a film of cubic ZnS(110) on tetragonal GeO2(110) was studied in ML-r2SCAN+rVV10 (remark: this method failed a lab check), where its ideal work of separation (W_sep) equals 0.50 J/m2.
Within ML-RPBE, tetragonal Cu3Zn2(110) (I4/mmm) is found to have an E_ads(H) from RPBE of 0.00 eV.
Ta3Y in contact with a-HfO2 was studied in ML-r2SCAN (remark: a learned potential made the glass), where its unrelaxed work of adhesion equals 3.29 J/m2.
Within ML-r2SCAN, monoclinic HfMoNi2S5Te2(010) (Cm) is found to have a WF of 5.34 eV.
Within ML-r2SCAN, a Vac_N (q = 0) center in orthorhombic N2Sc2Zr (Immm) (N-rich growth conditions) is found to have a formation enthalpy of 4.70 eV.
Within ML-r2SCAN, amorphous Sb94Al6 oxide (remark: a learned potential made the glass) is found to have a form. energy of -1.83 eV/atom.
Within ML-r2SCAN, tetragonal Au6Mg5P4Y10 (P4/mbm) is found to have a compression modulus of 79 GPa.
Within ML-r2SCAN, tetragonal AuIn2Ti (P4/mmm) is found to have a room-temperature resistivity of 23.0 μΩ·cm.
Within ML-r2SCAN and HSE06, triclinic F12Ga5H6O6Tl (P-1) is found to have a total (electronic + ionic) dielectric constant of 8.0.
Cu(111)/β-gallia-type Ga2O3(010) was studied in ML-r2SCAN+rVV10 with HSE06 band edges, where its n-type Schottky barrier height equals 1.35 eV.
amorphous As41Ge5Sb25Se29 was studied in ML-r2SCAN (remark: a learned potential made the glass), where its static dielectric constant ε0 equals 21.5.
amorphous Zr50Al47P3 oxide was studied in ML-r2SCAN+rVV10 (remark: a learned potential made the glass), where its mass per unit volume equals 4.45 g/cm³.
Within ML-r2SCAN+rVV10 with HSE06 band edges, P-3m1 HfSe2(0001) on Pm-3m SrTiO3(100), fit 2 is found to have a valence band offset Ev(HfSe2) − Ev(SrTiO3) of 0.76 eV.
Within ML-r2SCAN, orthorhombic BaCa2O4Zn (Pmm2) is found to have a total (electronic + ionic) dielectric constant of 17.5.
A Vac_Te (q = 0) center in tetragonal AgAs2In3Te2 (P-4m2) (Te-rich growth conditions) was studied in ML-r2SCAN+rVV10, where its formation enthalpy equals 2.05 eV.
Within ML-HSE06, Si vacancy in KSi8As3 (P21/m) (remark: further charges may be stable) is found to have a (+1/0) defect level above the top of the valence band of 0.17 eV.
Within ML-r2SCAN+rVV10, a film of GaAs(110) on TiW(110) [bcc (110)] (remark: this method failed a lab check) is found to have an ideal work of separation (W_sep) of 2.97 J/m2.
Within ML-r2SCAN+rVV10, BL Cu2WS4 (remark: this method failed a lab check) is found to have a work of adhesion (Wad) of 0.274 J/m2.
Within ML-r2SCAN+rVV10, a neutral S vacancy in NaSbSeS (R3m) (S-rich) is found to have a formation enthalpy of 2.14 eV.
an In0.6875Ga0.3125As0.125P0.875/GaAs0.75P0.125Sb0.125 heterostructure, (001) orientation, at the in-plane lattice constant of InP was studied in ML-HSE06+SOC (remark: this method failed a lab check), where its valence band offset Ev(In0.6875Ga0.3125As0.125P0.875) − Ev(GaAs0.75P0.125Sb0.125) equals -0.51 eV.
Within ML-r2SCAN+rVV10 with HSE06 band edges, the CuGaS2(110)/NaBr(100) heterointerface is found to have a valence band offset Ev(CuGaS2) − Ev(NaBr) of 1.93 eV.
hexagonal Al3Ga2SiSr5 (P-6m2) was studied in ML-r2SCAN, where its plasma frequency ωp equals 2.40 eV.
Within ML-r2SCAN, InBi on a SiGe(100) substrate is found to have an interface energy of 0.58 J/m2.
Within ML-GW (G0W0@r2SCAN), monoclinic Co2O7Ti2 (C2/m) is found to have an estimated band gap Eg of 1.96 eV.
a film of Sr3P2O8(0001) on As2S3(010) was studied in ML-r2SCAN+rVV10 (remark: this method failed a lab check), where its ideal work of separation (W_sep) equals 0.32 J/m2.
Within ML-r2SCAN, tetragonal Mn2PtRh(110) (P4/mmm) is found to have a r²SCAN adsorption energy of COOH of -1.49 eV.
Within ML-r2SCAN+U, monoclinic O11Ra2U3 (Cm) is found to have an estimated band gap Eg of 2.27 eV.
a film of Fe(110) on BaNb4O6(001), lattice match 2 was studied in ML-r2SCAN+rVV10 (remark: this method failed a lab check), where its ideal work of separation (W_sep) equals 1.93 J/m2.
Within ML-r2SCAN+rVV10 with HSE06 band edges, Na(110) on TiO2(101) (anatase structure) is found to have an n-type Schottky barrier height of -0.08 eV.
monoclinic Cr2P3 (C2/m) was studied in ML-r2SCAN, where its room-temperature resistivity equals 71 μΩ·cm.
A Mg_Sc center in monoclinic scandium(III) selenide (Sc2Se3) (C2/m) was studied in ML-DD-RSH-CAM (remark: further charges may be stable), where its (0/-1) defect level above the top of the valence band equals 0.00 eV.
the SrSe(100)/RbF(100) heterointerface was studied in ML-r2SCAN+rVV10 with HSE06 band edges, where its valence band offset Ev(SrSe) − Ev(RbF) equals 4.72 eV.